Properties predicted by machine learning (not first-principles results).

formula, theory, remark, elastic modulus [GPa]
hafnium strontium oxide glass (Sr/(Hf+Sr) = 0.29), ML-r²SCAN+rVV10, a learned potential made the glass, 108